# Predictions of a model fitted to DFT (not calculations)

| compound | functional | remark | work of separation (WoS) [J m⁻²] |
|---|---|---|---|
| Al3Sc(111) on CeO2(111) (fluorite structure) | ML-r2SCAN+rVV10 | this method failed a lab check | 1.89 |
| Na(110) on SrO-ended SrTiO3(001) (cubic perovskite structure) | ML-r2SCAN+rVV10 | this method failed a lab check | 0.53 |
| interface between Ni (001) and orthorhombic perovskite-type CaZrO3 (001) | ML-r2SCAN+rVV10 | this method failed a lab check | 1.74 |
| interface between Os (0001) and α-MoB-type MoB (112) | ML-r2SCAN+rVV10 | this method failed a lab check | 5.06 |
| interface between TiN (001) and lithium niobate-type LiNbO3 (11−20) | ML-r2SCAN+rVV10 | this method failed a lab check | 1.66 |
| Pt(001) on B-ended Ta2B(001) (CuAl2 structure) | ML-r2SCAN+rVV10 | this method failed a lab check | 5.37 |
| Ir(111) on Si-ended RuSi(111) (caesium chloride structure) | ML-r2SCAN+rVV10 | this method failed a lab check | 3.91 |
| interface between Rh (001) and rutile-type MgF2 (100) | ML-r2SCAN+rVV10 | this method failed a lab check | 0.51 |
| interface between Bi (0001) and rock salt-type VN (001) | ML-r2SCAN+rVV10 | this method failed a lab check | 0.62 |
| Sb(0001) on PtSi(111) (MnP structure) | ML-r2SCAN+rVV10 | this method failed a lab check | 1.01 |
| interface between Pt3Sn (111) and rhombohedral trifluoride-type AlF3 (10−10) | ML-r2SCAN+rVV10 | this method failed a lab check | 0.23 |
| interface between Au (001) and rock salt-type ZrN (001) | ML-r2SCAN+rVV10 | this method failed a lab check | 2.53 |
| RuAl(110) on Ni2B(112) (CuAl2 structure) | ML-r2SCAN+rVV10 | this method failed a lab check | 4.28 |
| interface between Pt (001) and Ta-ended TaN (0001) (ε-TaN type) | ML-r2SCAN+rVV10 | this method failed a lab check | 6.50 |
| interface between Cu (001) and Ga2O3 (01−12) (corundum type) | ML-r2SCAN+rVV10 | this method failed a lab check | 1.52 |
| Cd(0001) on LiGaO2(010) (β-NaFeO2 structure) | ML-r2SCAN+rVV10 | this method failed a lab check | 0.75 |
| interface between Sc (0001) and FeB-type TiSi (210) | ML-r2SCAN+rVV10 | this method failed a lab check | 3.06 |
| interface between Ag (111) and Si-ended X1 oxyorthosilicate-type La2SiO5 (010) | ML-r2SCAN+rVV10 | this method failed a lab check | 0.64 |
| interface between CuPd (110) and scheelite-type CaWO4 (001) | ML-r2SCAN+rVV10 | this method failed a lab check | 0.68 |
| interface between Cu (111) and X2 oxyorthosilicate-type Y2SiO5 (−111) | ML-r2SCAN+rVV10 | this method failed a lab check | 0.99 |
| interface between Sr (111) and X2 oxyorthosilicate-type Y2SiO5 (001) | ML-r2SCAN+rVV10 | this method failed a lab check | 1.02 |
| Zn(0001) on MgCO3(10−14) (calcite structure) | ML-r2SCAN+rVV10 | this method failed a lab check | 0.36 |
| interface between Hf (0001) and rock salt-type MgO (001) | ML-r2SCAN+rVV10 | this method failed a lab check | 1.05 |
| CuZn(110) on Sb2O3(100) (valentinite structure) | ML-r2SCAN+rVV10 | this method failed a lab check | 0.36 |